compound, symmetry, functional, remark, highest optical phonon frequency at Γ [cm⁻¹]
HoMoNaO9Ti2, P21/m, ML-r²SCANh, without LO-TO splitting, 960
Mn2O7V2, C2/m, ML-r²SCAN+U, without LO-TO splitting, 908
LuO2Tl, R-3m, ML-r2SCAN meta-GGA, without LO-TO splitting, 514
AuBiSe2, R-3m, ML-r²SCAN+rVV10, without LO-TO splitting, 245
Br4Y, I41/amd, ML-r²SCAN+rVV10, without LO-TO splitting, 208
S15Sc14Se6, P21/m, ML-r²SCAN+rVV10, without LO-TO splitting, 391
Ga3H24LiN12Na2, P-31m, ML-r2SCAN meta-GGA, without LO-TO splitting, 3695
rocksaline MgN2W, -, ML-HSE06 hybrid DFT, without LO-TO splitting, 816